# Values estimated by a neural network for real and hypothetical materials (not simulated directly)

ML-r2SCAN+rVV10 run on monoclinic Li5Ir4F (P2/m) finished: plasma frequency = 5.6 eV
ML-r2SCAN run on triclinic Ba3Ni6Ta2S8(AsS4)4 (P-1) finished: estimated band gap = 0.9 eV
ML-r2SCAN run on Zr2TaB6 (P6/mmm) finished: plasma frequency = 6.6 eV
ML-r2SCAN run on (110)-oriented cubic Mo6MgO8 surface (Fm-3m) finished: work function = 4.1 eV